ML estimates for real and hypothetical materials (not calculations)

crystal, space group, case, method, result
triclinic C15H17KN2Te2S, No. 2, -, ML-r2SCAN + SOC, r2SCAN gap with SOC 1.86 eV
triclinic RaCaSi2Sn2S10, No. 2, (-112) surface, ML-r2SCAN+rVV10, tensile surface stress τ averaged over in-plane directions 0.25 N/m